InNa$_{5}$S$_{4}$ (P2$_{1}$/m) | ML-r²SCAN (remark: without LO-TO splitting) | ω$_{max}$(Γ) 329 1/cm
Si$_{5}$H$_{4}$O$_{4}$ (Cmcm) | ML-r²SCAN+rVV10 (remark: without LO-TO splitting) | ω$_{max}$(Γ) 2177 1/cm
BiAgCa$_{2}$Se$_{4}$ (Fmm2) | ML-r²SCAN (remark: without LO-TO splitting) | ω$_{max}$(Γ) 207 1/cm
Ba3P2 (Ia-3) | ML-r²SCAN+rVV10 (remark: without LO-TO splitting) | ω$_{max}$(Γ) 225 1/cm